Predictions of a model fitted to DFT for real and hypothetical materials.

Calculations on Sr2Zn2BiSbS (I4mm) with ML-HSE06 hybrid DFT yield an estimated band gap of 0.06 eV.
Calculations on orthorhombic ThRh₂As (Cmcm) with ML-HSE06 hybrid DFT yield an estimated band gap of 0.00 eV.